Please note that all values here are machine-learned estimates of the indicated method's results, not actual calculations or measurements. Some random noise has been added.

What does estimated r2SCAN give for the segregation energy per dopant atom of one Sn atom in place of a host Si atom at the junction of TaB2 and Si(001) (remark: an idealized interface)? -0.17 eV.
Within the estimated HSE06 approximation, the binding energy of the complex (neutral defects, energy cost of separating the pair) for a defect pair of the O vacancy and a substitutional Sb impurity at the O site in bromellite (BeO) takes the value about 3.49 eV.
At the estimated r2SCAN level, the interfacial work of separation (both surfaces relaxed, impurity retained by the one that binds it more strongly) for the V(110)/LaInO3(100) (orthorhombic perovskite type) interface after the addition of 7.4e14 H atoms per square centimetre (remark: not checked against measurements) is 2.40 J m⁻².
The interfacial work of separation for an overlayer of NiAl(110) on TaB(111) (CrB type) with 9.0 O atoms per square nanometre at the buried interface (remark: not checked against measurements), according to estimated r2SCAN, is 1.2 J m⁻².
Checked the estimated HSE06 binding energy (positive if they attract) (between neutral defects) for the P-Co pair (P_Zn–Co_Zn) in zinc-blende ZnSe (F-43m) and got 2.2 eV.
We report the estimated r2SCAN interfacial work of separation for YVO4(100) (zircon type) coated with Re(0001), with B impurities at 4.5e14 cm⁻² at the boundary (remark: not checked against measurements) as about 0.96 J m⁻².
Modelling an overlayer of Be(0001) on MgF2(101) (rutile type) with an amount of Zr equivalent to 0.46 ML at the buried interface (remark: not checked against measurements) with estimated r2SCAN, one finds that the interfacial work of separation is about 0.7 J m⁻².
